Surrogate-model predictions

| crystal | space group | case | functional | remark | result |
|---|---|---|---|---|---|
| zincblende GaAs | - | H_i–Sb_Ga complex | estimated HSE06 hybrid DFT | - | binding energy (positive if they attract) (Fermi level at the conduction band's bottom) 1.15 eV |
| cuprite (Cu2O) | - | Sn_Cu–Mg_Cu complex | ML-HSE06 hybrid DFT | shallow levels aren't counted | transition level above valence band (+2/+1) 0.95 eV |
| monoclinic ZrO2 | - | Zr_O–Nb_Zr complex | ML-HSE06 hybrid DFT | - | binding energy (positive if they attract) (Nb_Zr(+1) + Zr_O(+1) → Nb_Zr–Zr_O(+2)) 1.05 eV |
| wurtzite GaN | No. 186 | C_i–Si_Ga complex | ML-predicted HSE06 hybrid DFT | - | binding energy (positive if they attract) (Fermi level at the valence band's top) -0.93 eV |
| diamond-cubic Ge | - | migration of the Sn_Ge–Va_Ge pair, q = -2 | surrogate HSE06 hybrid DFT | - | migration barrier 1.18 eV |
| bixbyite In2O3 | - | C_i–La_In complex | ML-HSE06 hybrid DFT | shallow levels aren't counted | transition level above valence band (+2/+1) 2.35 eV |
| monoclinic HfO2 | - | Y_Hf–As_Hf complex | estimated HSE06 hybrid DFT | - | binding energy (positive if they attract) (between neutral defects) 3.54 eV |
| 3C-SiC | - | P_C–B_C complex | estimated HSE06 hybrid DFT | shallow levels aren't counted | transition level above valence band (+1/0) 0.43 eV |
| cubic BAs | - | nitrogen atom occupying an arsenic lattice site paired with a copper atom occupying a boron lattice site | ML-HSE06 hybrid DFT | shallow levels aren't counted | transition level below conduction band (0/-1) 1.43 eV |
| alpha-quartz SiO2 | No. 154 | H_i–Ga_Si complex | estimated HSE06 hybrid DFT | shallow levels aren't counted | transition level above valence band (0/-2) 6.44 eV |
| 2H-MoS2 | P63/mmc | Ni on Mo's site next to W on Mo's site | ML-HSE06 hybrid DFT | - | binding energy (positive if they attract) (Ni_Mo(-3) + W_Mo(0) → Ni_Mo–W_Mo(-3)) -0.13 eV |
| bulk 2H-WS2 | - | interstitial Li diffusion, q = +1 | ML-estimated r2SCAN meta-GGA | - | migration barrier 0.62 eV |
| zincblende InP | - | Va_In–Li_In complex | ML-HSE06 hybrid DFT | - | binding energy (positive if they attract) (Li_In(-1) + v_In(0) → Li_In–v_In(-1)) 0.9 eV |
| rocksalt MgO | - | migration of the Sn_Mg–Va_Mg pair, q = -2 | surrogate r2SCAN meta-GGA | - | migration barrier 2.48 eV |
| zircon-type HfSiO4 | - | vanadium interstitial neighboring substitutional W on the Hf site | surrogate HSE06 hybrid DFT | - | binding energy (positive if they attract) (W_Hf(-2) + vanadium_i(-1) → W_Hf–vanadium_i(-3)) 2.69 eV |
| h-BN | P63/mmc | Ag on B's site next to interstitial Fe | estimated HSE06 hybrid DFT | shallow levels aren't counted | transition level above valence band (+1/0) 1.63 eV |
| ordered Hf0.5Zr0.5O2 | No. 7 | Ta_Hf–Si_Zr complex, alloy with ordered site occupancy | ML-HSE06 hybrid DFT | shallow levels aren't counted | transition level above valence band (-4/-5) 5.49 eV |
| cubic GaP | - | H_i–Mo_Ga complex | surrogate HSE06 hybrid DFT | - | binding energy (positive if they attract) (Mo_Ga(-1) + H_i(-1) → Mo_Ga–H_i(-2)) 0.29 eV |
| Si | Fd-3m | Li migration by the vacancy mechanism, diamond-cubic, on Si's site, paired with a vacancy of Si, charge +1 | ML-predicted r2SCAN meta-GGA | - | migration barrier 1.39 eV |
| zinc blende ZnS | - | iodine atom occupying a sulfur lattice site paired with a boron atom occupying a zinc lattice site | ML-predicted HSE06 hybrid DFT | - | binding energy (positive if they attract) (between neutral defects) 1.65 eV |
| rhombohedral YOF | - | interstitial Ti diffusion, q = 0 | surrogate r2SCAN meta-GGA | - | migration barrier 1.5 eV |
| C | No. 227 | F_i–As_C complex | ML-HSE06 hybrid DFT | - | binding energy (positive if they attract) (between neutral defects) 5.98 eV |
| AlN | P63mc | P migration by the interstitial mechanism, wurtzite, charge +5 | estimated r2SCAN meta-GGA | - | migration barrier 3.05 eV |
| rocksalt TiC | - | migration of the O_Ti–Va_Ti pair | ML-predicted r2SCAN meta-GGA | - | migration barrier 5.64 eV |